Surrogate-model predictions for real and hypothetical materials:

Formula & Symmetry & Case & Functional & Remark & Result \\
\hline
ZrTaTiBe4Al12 & P4/mmm & - & ML-r2SCAN meta-GGA & - & formation energy -0.3 eV per atom \\
CaAmFeHfO6 & Pc, No. 7 & - & ML-HSE06, on the structure from r²SCAN+U & - & high-frequency dielectric constant 4.6 \\
cubic KF (100) grown on trigonal Sm2O2S (0001) & - & - & ML-r²SCAN+rVV10 & this method failed a lab check & ideal work of separation 0.5 J m-2 \\
NbS2 & P63/mmc & neutral Nb vacancy, Nb-rich & ML-r²SCAN+rVV10 & - & ΔE_f 6.1 eV \\
amorphous Si62Mg29Ti9 oxide & - & - & ML-HSE06 hybrid DFT & a learned potential made the glass & estimated E_g (with band tails) 4.5 eV \\
yttrium aluminum chromium oxide Y2AlCrO6 & P2_1/c, No. 14 & (10-1) surface plane, from the bulk band edges & ML-HSE06 hybrid DFT & - & VBM depth below vacuum 6.4 eV \\
amorphous Ba0.77Zr0.23O1.23 & - & - & ML-r²SCAN with HSE06's shift & a learned potential made the glass; this method failed a lab check & estimated Tauc bandgap E_g 4.2 eV \\
lanthanum tungsten oxide La3WO6 & R-3, No. 148 & - & ML-r²SCAN+U & without LO-TO splitting & highest Γ-point phonon frequency 586 cm-1 \\
intermetallic Sr12AgZn6 & Im-3, No. 204 & - & ML-r2SCAN meta-GGA & - & estimated energy gap 0.0 eV \\
intermetallic Ba2Al4Cu3Rh & P4/nmm, No. 129 & - & ML-r2SCAN meta-GGA & - & resistivity ρ at 300 K 35 micro-ohm cm \\
amorphous silicon zirconium oxynitride (Zr/(Si+Zr) = 0.23, N/(N+O) = 0.42) & - & - & ML-r²SCAN with HSE06's shift & a learned potential made the glass; this method failed a lab check & estimated Tauc bandgap E_g 3.9 eV \\
Rb2Al2Si3N10·3H2O & Cc, No. 9 & - & ML-r2SCAN meta-GGA & - & effective mass of holes 5 m0 \\